The following values are all machine-learning estimates of the named functional's results, rather than calculations or measurements. Some random noise has been added.

The estimated DFT-r2SCAN work of separation (relaxed, with the impurity staying on whichever surface gives the lower energy) for Au(001)/Y2SiO5(-111) (X2 oxyorthosilicate structure) with H at an areal density of 10.6 nm^-2 between film and substrate (remark: not checked against measurements) is about 0.61 J/m².
Going by estimated r2SCAN+rVV10, the work of separation after relaxation for the Al(111)/ZrSi(210) (FeB structure) interface after the addition of 0.75 ML of Ti (remark: this method has passed no lab check, and failed one on pairs that react) should be about 3.3 J/m².
Estimated DFT-r2SCAN puts the relaxed interfacial work of separation for a layer of Tl(0001) on a substrate of TaC(001) (rock salt structure) with Cl at 0.56 monolayer coverage sandwiched between them (remark: not checked against measurements) at 0.19 J/m².
The estimated DFT-r2SCAN functional places the work of separation (relaxed, with the impurity staying on whichever surface gives the lower energy) for the Cr(110)/Pd2Si(10-11) (Fe2P structure) interface with 12.9 Cl atoms per square nanometre (remark: not checked against measurements) at 0.4 J/m².
The work of separation (relaxed, with the impurity staying on whichever surface gives the lower energy) that estimated r2SCAN+rVV10 assigns to Sn(100) deposited over B at an areal density of 9.2 nm^-2 on ZnAl2O4(001) (spinel structure) (remark: this method failed a lab check: a work of adhesion's change between two substrates) is 1.2 J/m².
With exchange and correlation described by estimated r2SCAN+rVV10, the work of separation after relaxation for Mo(110) bonded to NbC(001) (rock salt structure) with B at a coverage of 0.43 ML in between (remark: this method has passed no lab check, and failed one on pairs that react) is 3.56 J/m².
Our estimated DFT-r2SCAN estimate of the relaxed work of adhesion for the Mo(110)/LaOCl(001) (matlockite structure) interface after the addition of F at 9.5 atoms per nm² (remark: not checked against measurements) is 0.2 J/m².
What does estimated DFT-r2SCAN give for the relaxed work of adhesion of a layer of Pt3Sn(111) on a substrate of AlF3(01-12) (rhombohedral trifluoride structure) with S at a coverage of 0.15 ML sandwiched between them (remark: not checked against measurements)? 0.0 J/m².
